Estimated by a model fitted to DFT

formula; method; remark; result
cubic ZrIr3(100)/cubic CaO(100); estimated r2SCAN+rVV10; this method failed a lab check: work of separation; work per unit area to separate the interface into two free surfaces 1.21 J/m^2
Pbca PdSe2(001) on P-43n Ag3PO4(110); estimated r2SCAN+rVV10; -; work per unit area to separate the interface into two free surfaces 0.68 J/m^2
L12 ScRh3(110)/cubic RuGe(110); estimated r2SCAN+rVV10; this method failed a lab check: work of separation; work per unit area to separate the interface into two free surfaces 4.05 J/m^2
cubic ScAuSn(100)/cubic SrTe(100); estimated r2SCAN+rVV10; -; work per unit area to separate the interface into two free surfaces 1.2 J/m^2
Pbcn Mo2C(010) on P63/mmc Ti2AlC(0001); estimated r2SCAN+rVV10; -; work per unit area to separate the interface into two free surfaces 4.81 J/m^2
tetragonal CoGa3(111)/hexagonal MgTe(10-10); estimated r2SCAN+rVV10; this method failed a lab check: work of separation; work per unit area to separate the interface into two free surfaces 0.81 J/m^2
bcc V(110)/cubic MgAg(111); estimated r2SCAN+rVV10; -; work per unit area to separate the interface into two free surfaces 2.77 J/m^2
Fm-3m PaAs(100) on P4/mmm TlAlF4(001); estimated r2SCAN+rVV10; this method failed a lab check: work of separation; work per unit area to separate the interface into two free surfaces 0.29 J/m^2
Zn(0001) bonded to antifluorite-type Na2O(110); estimated r2SCAN+rVV10; this method failed a lab check: a work of adhesion's change between two substrates; reversible work per unit area to separate the interface into two free surfaces 1.12 J/m^2
cubic Laves phase YNi2(100)/cubic BaTe(100); estimated r2SCAN+rVV10; this method failed a lab check: work of separation; work per unit area to separate the interface into two free surfaces 1.33 J/m^2
cubic SrTl(110)/cubic LaH2(111); estimated r2SCAN+rVV10; -; work per unit area to separate the interface into two free surfaces 1.04 J/m^2
tetragonal SnO(001)/cubic TiPtGe(100); estimated r2SCAN+rVV10; -; work per unit area to separate the interface into two free surfaces 1.19 J/m^2
hexagonal Zr(10-11)/orthorhombic Ag3Sn(001); estimated r2SCAN+rVV10; -; work per unit area to separate the interface into two free surfaces 2.88 J/m^2
cubic YPt3(100)/tetragonal Pb2ZrTiO6(110) [perovskite (100)]; estimated r2SCAN+rVV10; this method failed a lab check: work of separation; work per unit area to separate the interface into two free surfaces 2.64 J/m^2
tetragonal CuAl2(101)/α-Ga(001); estimated r2SCAN+rVV10; -; work per unit area to separate the interface into two free surfaces 1.73 J/m^2
hexagonal Cr2AlC(0001)/tetragonal HfO2(001); estimated r2SCAN+rVV10; this method failed a lab check: work of separation; work per unit area to separate the interface into two free surfaces 2.22 J/m^2
tetragonal TiAl(110)/orthorhombic V3B4(112); estimated r2SCAN+rVV10; -; work per unit area to separate the interface into two free surfaces 3.84 J/m^2
tetragonal BiOI(001)/orthorhombic PdSe2(001); estimated r2SCAN+rVV10; -; work per unit area to separate the interface into two free surfaces 0.32 J/m^2
Pnma PtGe(011) on Im-3m W(110); estimated r2SCAN+rVV10; -; work per unit area to separate the interface into two free surfaces 3.51 J/m^2
tetragonal V3B2(100)/β-K2SO4(001); estimated r2SCAN+rVV10; this method failed a lab check: work of separation; work per unit area to separate the interface into two free surfaces 0.94 J/m^2
cubic CoGa(110)/cubic YMg(110); estimated r2SCAN+rVV10; -; work per unit area to separate the interface into two free surfaces 2.67 J/m^2
hexagonal FeSn(10-10)/CsCl-type SmRh(100); estimated r2SCAN+rVV10; -; work per unit area to separate the interface into two free surfaces 3.45 J/m^2
anti-ThCr2Si2-type Gd2BiO2(103)/tetragonal WSi2(001); estimated r2SCAN+rVV10; -; work per unit area to separate the interface into two free surfaces 1.72 J/m^2
Sc(0001) on SrO-ended SrTiO3(001) (cubic perovskite structure); estimated r2SCAN+rVV10; this method failed a lab check: a work of adhesion's change between two substrates; reversible work per unit area to separate the interface into two free surfaces 1.67 J/m^2